Q: What does ML-r²SCAN give for a-Al2O3 covered by NiSn3 (remark: a learned potential made the glass)?
A: The rigid work of separation is 0.36 J/m2.

Task: estimate the ML-HSE06 + spin-orbit coupling result for the Al0.75Ga0.25As/Ge heterojunction on a (001) Si0.75Ge0.25 substrate (remark: this method failed a lab check).
Answer: VBM of Al0.75Ga0.25As relative to Ge -1.06 eV

Task: estimate the ML-HSE06 + spin-orbit coupling result for the GaSb/In0.4375Al0.375Ga0.1875As0.75Sb0.25 heterojunction on a (001) GaAs0.375Sb0.625 substrate (remark: this method failed a lab check).
Answer: VBM of GaSb relative to In0.4375Al0.375Ga0.1875As0.75Sb0.25 0.71 eV

Q: What does ML-r2SCAN+rVV10 give for Cs4 Cu1 Ga1 Te4 (space group I-4) (at 300 K)?
A: The lattice thermal conductivity without isotope scattering is 0.38 W m-1 K-1.